Output of a DFT surrogate:

crystal & space group & theory & remark & result \\
\hline
amorphous Si58Zr29Ca13 oxynitride with 30% N & - & ML-r2SCAN+rVV10 & a learned potential made the glass & mass per unit volume 3.6 g/cc \\
triclinic C20H12ClO2PS & P-1, #2 & ML-r2SCAN+rVV10 & - & electron band mass 7 m_0 \\